Machine-learning estimates, not calculations

Sn on the Si site next to vanadium at an interstitial site in 4H-SiC was studied in ML-estimated HSE06 (remark: shallow levels aren't counted), where its transition level above valence band (0/-1) equals 3.02 eV.